Compound	Symmetry	Theory	Result
Y3Ni7Ga2	R-3m	ML-DFT-r2SCAN	Poisson's ratio σ 0.302
BaTm2CdO5	Pnma	ML-DFT-HSE06	optical anisotropy Δn 0.022
Pd12Ni3Al	P4/mmm	ML-DFT-r2SCAN	atomic volume 14.0 Å^3/atom
Be4Ga8AgAu	Pm	ML-DFT-r2SCAN	R at λ = 650 nm 70.7 %